A fitted model's guesses for real and hypothetical materials

At the ML-r2SCAN on a learned potential's paths level, migration of the barium vacancy in Ba3 Ca2 Nb4 O15 in C2/c, #15 (ion charge: 2, path: the easiest) shows a migration barrier of 1.68 eV.

According to ML-HSE06 on a learned potential's paths, migration of the zinc interstitial in O8 Zn2 Zr3 in P4$_{3}$32, #212 (ion charge: 2, path: the easiest) has a migration barrier of 1.60 eV.

According to ML-HSE06 on a learned potential's paths, migration of the zinc vacancy in In1 Nd1 O7 Zn4 in P6$_{3}$/mmc, #194 (ion charge: 2, path: the easiest) has a migration barrier of 1.23 eV.

At the ML-r2SCAN+U on a learned potential's paths level, migration of the calcium vacancy in Ca2 Mo3 O8 in R3c, #161 (ion charge: 2, path: the easiest) shows a migration barrier of 1.05 eV.